Within ML-r²SCAN+rVV10 with HSE06 band edges, the Sc(0001)/β-YF3-type YF3(001) interface is found to have a Schottky barrier to the conduction band of 2.70 eV.
Within ML-DFT (r2SCAN), La2Ni9Ge3Ru8 [No. 227] is found to have a plasma frequency of 2.08 eV.
Within ML-DFT (r2SCAN), MgRhAlO4 [P4122] is found to have a predicted band-gap energy of 2.28 eV.
Ba2ZrU2TiS12 [P-31c] was studied in ML-DFT (r2SCAN), where its high-frequency dielectric constant ε_∞ (r2SCAN) equals 7.02.
Lu3Cu4Si4 (411) [No. 71] was studied in ML-DFT (r2SCAN), where its work function Φ equals 4.03 eV.
A dilute Si solute in Ti [P63/mmc] was studied in ML-DFT (r2SCAN), where its solution enthalpy referenced to the pure solute element equals -1.37 eV.
Within ML-DFT (r2SCAN), SrZr in contact with a-SiO2 (remark: a learned potential made the glass; this method failed a lab check) is found to have an effective workfunction Φ_eff of 2.88 eV.
Within ML-r²SCAN with HSE06's shift, amorphous Ba-Zr-Al-O-N (cation ratio Ba:Zr:Al = 59:36:5, N/(N+O) = 0.22) (remark: a learned potential made the glass; this method failed a lab check) is found to have a predicted optical band gap (Tauc) of 3.33 eV.
C11H11Sb3O2 [Cc] was studied in ML-r²SCAN+rVV10, where its effective mass (holes) equals 4.1 m_0.
Within ML-HSE06 + spin-orbit coupling, the AlGaN (Al fraction 0.1875)/CdZnO (Cd fraction 0.25) interface, strained to Al0.25Ga0.75N (0001) (remark: this method failed a lab check) is found to have a valence band offset (Al0.1875Ga0.8125N relative to Cd0.25Zn0.75O) of -0.36 eV.
Lu3Co4Si13 [No. 223] was studied in ML-DFT (r2SCAN), where its plasma frequency equals 2.20 eV.
Sn(In) in ZnInAlO4 [No. 63] was studied in ML-hybrid DFT (HSE06) (remark: further charges may be stable), where its (+/0) CTL above the VBM equals 3.33 eV.
Within ML-r²SCAN+rVV10, Cu3NbTe4 (100) [No. 215] (from the bulk band edges) is found to have an IP of 4.51 eV.
CsSr12Cr2Fe14OsO39 [No. 4] was studied in ML-r²SCAN+U, where its electron band mass equals 4.7 m_0.
Within ML-DFT (r2SCAN), Ba2CaWO6 [Fm-3m] is found to have an electron band mass of 0.87 m_0.
KHf4N5 [No. 166] was studied in ML-DFT (r2SCAN), where its resistivity ρ at 300 K equals 42.5 uOhm cm.
AgDy2Ir2 (101) [No. 71] was studied in ML-DFT (r2SCAN), where its work function Φ equals 3.43 eV.
MnCr2HfS6 [No. 146] was studied in ML-DFT (r2SCAN), where its effective mass (holes) equals 1.89 m_0.
Within ML-r²SCAN+rVV10 with HSE06 band edges, a film of Fm-3m Na2Te(110) on P6_3/mmc BN(0001) is found to have a valence band offset (Na2Te relative to BN) of 1.82 eV.
Within ML-r²SCANh, Al3ZnRhS7 [P-1] is found to have a static relative permittivity of 9.0.
amorphous Ta61Hf25Al14 oxide was studied in ML-r²SCAN+rVV10 (remark: a learned potential made the glass), where its ΔE_form equals -3.21 eV atom⁻¹.
Within ML-r²SCAN+U, LuGaTeO6 [I-4c2] is found to have an electron band mass of 0.39 m_0.
Within ML-hybrid DFT (HSE06), ordered Cs1.5Na0.5WS4 [No. 164] is found to have a predicted band-gap energy of 2.99 eV.
Within ML-r²SCAN+rVV10, amorphous Hf51La49 oxynitride with 12% N (remark: a learned potential made the glass) is found to have a modulus of elasticity of 104 GPa.
Within ML-DFT (r2SCAN), Cs2Se [No. 136] is found to have a high-frequency dielectric constant ε_∞ (r2SCAN) of 3.54.
Within ML-DFT (r2SCAN), amorphous TaSrOx (Ta:Sr = 68:32) (remark: a learned potential made the glass) is found to have a predicted bandgap with tail states of 3.84 eV.
the interface between Sc5Si3 and SiGe(001) was studied in ML-r²SCAN with HSE06 band edges (remark: this method failed a lab check), where its Schottky barrier to the conduction band equals 0.36 eV.
Within ML-r²SCAN+rVV10, C13H18Al2O3Sn [No. 2] is found to have a predicted band-gap energy of 3.80 eV.
Within ML-DFT (r2SCAN), the (10-11) surface of InGa4Rh5WAu2 [P3] is found to have a surface energy σ of 1.44 J/m^2.
Within ML-DFT (r2SCAN), (Pm,Te)O_x-inserted amorphous SiO2/HfO2 (inserted cations: 75% Pm, 25% Te) (remark: a learned potential made the glass; this method failed a lab check; the HfO2 is largely crystalline) is found to have a gate threshold voltage shift of -0.529 V.
Within ML-r²SCAN+rVV10 with HSE06 band edges, P-6m2 MoC(11-20) on R3m MoS2(0001) (remark: this method failed a lab check) is found to have a Schottky barrier to the conduction band of 0.48 eV.
amorphous Ga–Ge–Te–Se (19 at.% Ga, 24 at.% Ge, 42 at.% Te and 15 at.% Se) was studied in ML-DFT (r2SCAN) (remark: a learned potential made the glass), where its static relative permittivity ε_r equals 19.7.